1. Mo2N(001) covered by Pt3Sn(111): ML-r²SCAN+rVV10 (remark: this method failed a lab check) work of separation 3.29 J/m²